Learned estimates of DFT results for possibly hypothetical materials.

| Compound | Space group | Functional | C13 [GPa] |
|---|---|---|---|
| Hf2Zr3Pt3 | P63/mcm | ML-r2SCAN | 108 |